{"compound": "C8H4F4P2O4", "space_group": "C2/c", "method": "ML-r²SCAN+rVV10", "hole mass [m_e]": 4.9}
{"compound": "O5WZr", "space_group": "P-1", "method": "ML-DFT-r2SCAN", "hole mass [m_e]": 2.96}
{"compound": "Pa2Ta2MnO12", "space_group": "P-6", "method": "ML-r²SCAN+U", "hole mass [m_e]": 3.8}
{"compound": "Ga2Mg2O5", "space_group": "Pbam", "method": "ML-DFT-r2SCAN", "hole mass [m_e]": 2.93}
{"compound": "AlRhS6SiZn", "space_group": "P-1", "method": "ML-r²SCAN+rVV10", "hole mass [m_e]": 1.95}
{"compound": "Mg4Ni2O8Zr", "space_group": "P-1", "method": "ML-DFT-r2SCAN", "hole mass [m_e]": 4.3}
{"compound": "Ga2Se4Tl", "space_group": "P4/nnc", "method": "ML-r²SCAN+rVV10, without spin-orbit coupling, averaged at 300 K, over all directions", "mean hole mass [mₑ]": 0.97}
{"compound": "As7Si", "space_group": "R3", "method": "ML-DFT-r2SCAN", "hole mass [m_e]": 1.01}
{"compound": "Mg2O8W3", "space_group": "P6_3mc", "method": "ML-DFT-r2SCAN", "hole mass [m_e]": 7.8}
{"compound": "Ca6Pu2ZnN14", "space_group": "P4mm", "method": "ML-DFT-r2SCAN", "hole mass [m_e]": 2.84}
{"compound": "C8Ba9NO9Zn", "space_group": "P-1", "method": "ML-r²SCAN+rVV10", "hole mass [m_e]": 4.9}
{"compound": "AlMoO3(SeO3)·H2O", "space_group": "P-1", "method": "ML-r²SCAN+U", "hole mass [m_e]": 8.0}
{"compound": "Cd2CrO5", "space_group": "C2/m", "method": "ML-DFT-r2SCAN", "hole mass [m_e]": 2.23}
{"compound": "O12PbPt4Sn", "space_group": "R3c", "method": "ML-DFT-r2SCAN", "hole mass [m_e]": 5.3}
{"compound": "W2Sb2O11", "space_group": "R32", "method": "ML-DFT-r2SCAN", "hole mass [m_e]": 6.7}
{"compound": "CsTeTl", "space_group": "C2/m", "method": "ML-r²SCAN+rVV10", "hole mass [m_e]": 1.23}